Estimates only: a machine-learned model predicted what each named method would give, and no value below is a calculation or measurement. Some random noise has been added.

Here the interfacial work of separation (both surfaces relaxed, impurity retained by the one that binds it more strongly) for the Ni(001)/polar orthorhombic hafnia-type ZrO2(100) stack with 2/3 ML of Cl between the layers (remark: not checked against measurements) is given by ML-r2SCAN as 0.45 J/m².
With ML-r2SCAN+rVV10, the relaxed separation work (lower of the values for leaving the impurity on the film or on the substrate) for a layer of CuAu(101) on a substrate of rock salt-type TaN(110) with H at 0.17 monolayer coverage sandwiched between them (remark: this method has passed no lab check, and failed one on pairs that react) is 2.2 J/m².
The value we adopt for the ML-r2SCAN+rVV10 relaxed work of separation (cost per unit area of detaching the film, with the impurity on the more favourable face) of the AgMg(110)/CuAl2-type W2B(101) boundary decorated with C at a dose of 1.3e15 cm^-2 (remark: this method has passed no lab check, and failed one on pairs that react) is about 1.86 J/m2.
At the ML-r2SCAN+rVV10 level, the relaxed work of adhesion for MoO2(-101) (tugarinovite structure) coated with Cu(111), with 0.67 ML of P at the boundary (remark: this method has passed no lab check, and failed one on pairs that react) is 0.89 J/m2.
